A fitted model's guesses for real and hypothetical materials:

compound & space group & functional & result \\
\hline
Sr$_{4}$ZrAg$_{6}$Se$_{9}$ & Pnma & ML-r²SCAN+D4 & average lattice thermal conductivity κ$_{L}$ at 300 K without isotope scattering (Boltzmann transport equation, r2SCAN) 0.40 W/mK \\
Sr7In3O2 & Cmc21 & ML-r2SCAN meta-GGA & shear modulus 20.3 GPa \\
Cs4K3Ti6Sb3O22 & P-1 & ML-r²SCAN+U+rVV10 & bulk modulus B 43.6 GPa \\
RbZnAs (10$\bar{1}$3) surface & P$\bar{6}$m2 & ML-r2SCAN meta-GGA & surface formation energy 0.46 J/m2 \\